Estimated by a model fitted to DFT

B2 YAg(110)/C15 HfMo<sub>2</sub>(111) interface by ML-r²SCAN+rVV10 => ideal work of separation 3.42 J/m2